Estimates for ideal, clean interfaces

Calculations on ZnSe (110) (F-43m)/Al5C3N (0001) (P63/mmc) with ML-predicted r2SCAN+rVV10 yield an ideal work of separation of 0.4 J m⁻².